ML-HSE06 + SOC gives the InGaP (In content 25%)/ZnMgSe (Zn content 62.5%) interface, coherently strained to (001)-oriented GaAs₀.₅P₀.₅ (remark: this method failed a lab check) a hole barrier from the first layer into the second of 0.62 eV.
ML-HSE06 + SOC predicts that In0.375Al0.0625Ga0.5625As/In0.1875Al0.8125P on GaAs(001) (remark: this method failed a lab check) has a hole barrier from the first layer into the second of 0.95 eV.
ML-HSE06 + SOC gives the MgS/In₀.₈₇₅Ga₀.₁₂₅As₀.₇₅P₀.₂₅ interface, coherently strained to (110)-oriented Ge (remark: this method failed a lab check) a hole barrier from the first layer into the second of -2.49 eV.
ML-HSE06 + SOC gives CdS0.75Te0.25/In0.75Ga0.25As on InAs(001) (remark: this method failed a lab check) a hole barrier from the first layer into the second of -0.70 eV.
ML-HSE06 + SOC predicts that AlP0.25Sb0.75/Al0.5Ga0.5As0.375Sb0.625 on InAs(001) (remark: this method failed a lab check) has a hole barrier from the first layer into the second of -0.22 eV.
ML-HSE06 + SOC gives the SiGe (Ge content 31.25%)/SiGe (Ge content 3.125%) interface, coherently strained to (110)-oriented ZnSe (remark: this method failed a lab check) a hole barrier from the first layer into the second of 0.15 eV.
ML-HSE06 + SOC gives In0.125Ga0.875As/AlP0.75Sb0.25 on GaAs(110) (remark: this method failed a lab check) a hole barrier from the first layer into the second of 0.42 eV.
ML-HSE06 + SOC predicts that the InP/In₀.₃₁₂₅Ga₀.₆₈₇₅As₀.₈₁₂₅P₀.₁₈₇₅ interface, coherently strained to (001)-oriented GaAs₀.₈₇₅Sb₀.₁₂₅ (remark: this method failed a lab check) has a hole barrier from the first layer into the second of -0.31 eV.
ML-HSE06 + SOC predicts that Ge0.90625Sn0.09375/Si0.6875Ge0.3125 on Ge(001) (remark: this method failed a lab check) has a hole barrier from the first layer into the second of 0.58 eV.
ML-HSE06 + SOC predicts that the Al₀.₇₅Ga₀.₂₅As₀.₂₅Sb₀.₇₅/ZnCdTe (Zn content 81.25%) interface, coherently strained to (001)-oriented Zn₀.₃₇₅Cd₀.₆₂₅Te (remark: this method failed a lab check) has a hole barrier from the first layer into the second of 0.39 eV.
ML-HSE06 + SOC gives In0.5625Ga0.4375As/CdS0.5Se0.5 on InP(001) (remark: this method failed a lab check) a hole barrier from the first layer into the second of 1.00 eV.
ML-HSE06 + SOC predicts that the InGaP (In content 50%)/AlAsP (P content 50%) interface, coherently strained to (001)-oriented Al₀.₄₃₇₅Ga₀.₅₆₂₅P (remark: this method failed a lab check) has a hole barrier from the first layer into the second of 0.39 eV.
ML-HSE06 + SOC predicts that the In₀.₁₈₇₅Al₀.₀₆₂₅Ga₀.₇₅N/InAlN (In content 25%) interface, coherently strained to (0001)-oriented In₀.₁₈₇₅Al₀.₈₁₂₅N (remark: this method failed a lab check) has a hole barrier from the first layer into the second of 0.35 eV.
ML-HSE06 + SOC predicts that GaAs0.25Sb0.75/Al0.5Ga0.5As0.875P0.125 on GaAs(001) (remark: this method failed a lab check) has a hole barrier from the first layer into the second of 1.28 eV.
ML-HSE06 + SOC gives the MgSSe (Se content 81.25%)/AlSb interface, coherently strained to (001)-oriented InP (remark: this method failed a lab check) a hole barrier from the first layer into the second of -2.45 eV.
ML-HSE06 + SOC gives the Cd₀.₀₆₂₅Mg₀.₉₃₇₅Se₀.₉₃₇₅Te₀.₀₆₂₅/InAlAs (In content 43.75%) interface, coherently strained to (001)-oriented InAs (remark: this method failed a lab check) a hole barrier from the first layer into the second of -1.30 eV.